Q: What does ML-r²SCAN give for U5Ga4 (space group C2/m)?
A: The magnetization is 0.072 T.

Task: estimate the ML-r2SCAN+rVV10 result for Au1 Gd1 Ni1 (space group Pnma, No. 62).
Answer: magnetization 1.264 T